indium in hexagonal close-packed cobalt at 550 K by ML-DFT-r2SCAN => grain-boundary segregation free energy ΔG$_{seg}$ -0.6 eV
Cl$_4$HIn$_4$O$_6$Tl (Cmc2$_1$, no. 36), calcium incorporated on the thallium sublattice, in the growth regime where the defect forms most readily by ML-r²SCAN with HSE06 band edges (remark: further charges may be stable) => defect formation energy with E$_F$ halfway between the VBM and CBM 1.5 eV